| formula | symmetry | case | method | result |
|---|---|---|---|---|
| tetragonal Mg2PtAg (112) surface | P4/mmm, #123 | - | ML-RPBE | DFT-RPBE adsorption energy E_ads of O -0.32 eV |
| Pb5Bi4 | C2/m | (113) surface | ML-RPBE | DFT-RPBE adsorption energy E_ads of O 0.87 eV |
| cubic Mg5Ag6As6 (111) surface | Im-3m, #229 | - | an ML model of the study of adsorption in HSE06 (starting from r2SCAN+rVV10's structures) | E_ads of CO (HSE06) -0.40 eV |
| W7N3 | Pnma | (001) surface | ML-BEEF-vdW, on RPBE's structures | O adsorption energy (BEEF-vdW) -0.92 eV |
| YbTh4Zr6Ti8C2 | P21/c | (100) surface | ML-RPBE | NH2 adsorption energy using the revised PBE functional of Hammer, Hansen and Nørskov -1.40 eV |
| TiVGa | P63/mmc | (10-12) surface | ML-RPBE | COOH adsorption energy using the revised PBE functional of Hammer, Hansen and Nørskov -1.97 eV |
| hexagonal Rh2BiTe (10-10) surface | P-6m2, #187 | - | ML-r²SCAN | DFT-r2SCAN adsorption energy of atomic oxygen 1.58 eV |
| NiPtGe2 | Pmn21 | (120) surface | ML-RPBE | OH adsorption energy using the revised PBE functional of Hammer, Hansen and Nørskov -0.10 eV |
| monoclinic ScAgAu3 (110) surface | Cm, #8 | - | ML-r²SCAN | DFT-r2SCAN adsorption energy of atomic oxygen -0.25 eV |
| In3Mo6N4 | P-6m2 | (0001) surface | an ML model of the study of adsorption in HSE06 (starting from r2SCAN's structures) | E_ad of N using HSE06 1.22 eV |
| Zr4TaC4 | I4/m | (130) surface | ML-RPBE | DFT-RPBE adsorption energy E_ads of H -0.89 eV |
| tetragonal Cr2NiGe (111) surface | P4/mmm, #123 | - | ML-RPBE | DFT-RPBE adsorption energy E_ads of H -0.63 eV |